| compound | functional | remark | density [g/cm^3] |
|---|---|---|---|
| Zr0.71Y0.18Hf0.11O1.098N0.541 glass | ML-r2SCAN+rVV10 | a learned potential made the glass | 6.0 |